# Output of a DFT surrogate for known or invented materials

[ML-r2SCAN+rVV10] amorphous In54Si26Ga20 oxide (remark: a learned potential made the glass): Young's modulus = 96 GPa
[ML-DFT (r2SCAN)] a-Fe86P11Zr3 (remark: a learned potential made the glass; the modulus is about 15% above a fully relaxed glass's): Young's modulus = 143 GPa
[ML-r2SCAN+rVV10] amorphous Y54Zr23Ta23 oxide (remark: a learned potential made the glass): Young's modulus = 118 GPa
[ML-r2SCAN+rVV10] melt-quenched amorphous 21.2Nb2O5–34.2WO3–15.8Al2O3–28.8HfO2 (mol%) (remark: a learned potential made the glass): Young's modulus = 68 GPa
[ML-r2SCAN+rVV10] melt-quenched amorphous Sb12Se88 (remark: a learned potential made the glass): Young's modulus = 13.6 GPa
[ML-r2SCAN+rVV10] melt-quenched amorphous 28.7Ga2O3–26.4B2O3–26.4SiO2–18.6ZnO (mol%) (remark: a learned potential made the glass): Young's modulus = 68 GPa
[ML-r2SCAN+rVV10] melt-quenched amorphous Y59B13Te28 (remark: a learned potential made the glass): Young's modulus = 52.5 GPa
[ML-DFT (r2SCAN)] a-Ni72Sn28 (remark: a learned potential made the glass; the modulus is about 15% above a fully relaxed glass's): Young's modulus = 90 GPa
[ML-r2SCAN+rVV10] melt-quenched amorphous Sb27Si34S34Te5 (remark: a learned potential made the glass): Young's modulus = 29.4 GPa
[ML-r2SCAN+rVV10] melt-quenched amorphous Ge19As12Se69 (remark: a learned potential made the glass): Young's modulus = 13.6 GPa
[ML-r2SCAN+rVV10] amorphous Zr50Ti34Fe16 oxide (remark: a learned potential made the glass): Young's modulus = 127 GPa
[ML-r2SCAN+rVV10] amorphous As40Ge11Te26Se23 (remark: a learned potential made the glass): Young's modulus = 19.3 GPa
[ML-DFT (r2SCAN)] a-Co33B24Zr36Sc7 (remark: a learned potential made the glass; the modulus is about 15% above a fully relaxed glass's): Young's modulus = 122 GPa
[ML-r2SCAN+rVV10] melt-quenched amorphous C57Ta36O7 (density 2.699 g/cm³) (remark: a learned potential made the glass): Young's modulus = 298 GPa
[ML-r2SCAN+rVV10] melt-quenched amorphous 46Nb2O5–40La2O3–14Sc2O3 (mol%) (remark: a learned potential made the glass): Young's modulus = 84 GPa
[ML-r2SCAN+rVV10] amorphous Si18Ge18Te59Sn5 (remark: a learned potential made the glass): Young's modulus = 21.4 GPa